Learned estimates of DFT results

[ML-r²SCAN+rVV10] HgH2F3 (space group P21/m, no. 11), neutral point defect Va(Hg), Hg-rich: defect formation enthalpy ΔHf = 1.67 eV